This document contains no calculations or measurements, only machine-learned estimates of what each named method would give. Some random noise has been added.

Modelling a F interstitial defect next to a B interstitial defect in tetragonal hafnium silicate (I4<sub>1</sub>/amd, tetragonal) with ML-HSE06 hybrid DFT, one finds that the binding energy (positive if they attract) (between neutral defects) is about 6.48 eV.
For a Cl substitutional on O complexed with a B interstitial defect in Si2N2O (Cmc21), ML-HSE06 hybrid DFT gives the binding energy E_b (positive if bound) for neutral pair from neutral constituents as about -0.1 eV.
For a pair made of a vanadium dopant on a Sn site and a Ba dopant on a Sn site in tetragonal SnO, the binding energy (neutral defects, isolated defects minus complex) expected from ML-HSE06 hybrid DFT is 0.88 eV.
With the ML-HSE06 hybrid DFT functional, the association energy (positive = bound) for neutral defects for the Ru(i)–V(N) pair in zincblende boron nitride works out to 8.8 eV.
The binding energy of the complex for neutral defects (energy released on pairing) obtained with ML-HSE06 hybrid DFT for Au on Al's site next to W on Al's site in α-Al2O3 (R-3c) is 3.1 eV.
For the Cᵢ–Sc_Ti center in rutile TiO₂, ML-HSE06 hybrid DFT gives the binding energy (positive if they attract) (between neutral defects) as 2.3 eV.
The binding energy of the complex (> 0 is attractive) for neutral defects that ML-HSE06 hybrid DFT assigns to the Pt_Ti–Ni_Sr pair in antiferrodistortive SrTiO3 is 2.2 eV.
The ML-HSE06 hybrid DFT functional places the E<sub>bind</sub> (> 0 is attractive) for neutral pair from neutral constituents for the (F<sub>i</sub> + Cu<sub>W</sub>) complex in 2H-tungsten diselenide at about 1.3 eV.
For reference, the ML-HSE06 hybrid DFT complex binding energy (neutral defects, positive = bound) for substitutional F on the P site paired with the H interstitial (F_P–Hᵢ) in ZB indium monophosphide is 1.9 eV.
ML-HSE06 hybrid DFT puts the binding energy (positive if they attract) (between neutral defects) for the (Li$_{Zr}$ + Pd$_{Si}$) complex in zircon-type ZrSiO$_4$ at 1.66 eV.
Evaluating the association energy (neutral defects, > 0 is attractive) for a pair made of oxygen in an interstitial position and sulfur in an interstitial position ($\mathrm{O_{i}}$–$\mathrm{S_{i}}$) in cubic diamond (carbon) with ML-HSE06 hybrid DFT gives 2.52 eV.
The ML-HSE06 hybrid DFT result for the binding energy (positive if they attract) (between neutral defects) of a Si–Sb defect pair (SiO–SbBe) in bromellite (beryllia) is about 5.0 eV.
The ML-HSE06 hybrid DFT value of the binding energy (energy cost of separating the pair) for neutral defects for a pair made of a N monovacancy and a substitutional Ge impurity at the N site in Si2N2O (disilicon dinitride oxide) (Cmc21) is 2.99 eV.
The ML-HSE06 hybrid DFT binding energy (positive if they attract) (between neutral defects) for a nearest-neighbor Al(i)–Ni(i) pair in cubic Y2O3 (Ia-3) is about 1.24 eV.
Density functional theory with ML-HSE06 hybrid DFT puts the binding energy (positive if they attract) (between neutral defects) for a Feᵢ-Oᵢ pair in β-Si₃N₄ (P6₃/m) at about 3.9 eV.
Next is the B-Mg pair (B(i)–Mg(Ga)) in cubic GaAs, where ML-HSE06 hybrid DFT puts the pair binding energy for neutral defects (energy cost of separating the pair) at 1.23 eV.
The table lists the ML-HSE06 hybrid DFT binding energy E$_{b}$ (positive = bound) for neutral defects for an O–vacancy defect pair (O$_{i}$–v$_{Sb}$) in gallium(III) antimonide-I as 2.6 eV.
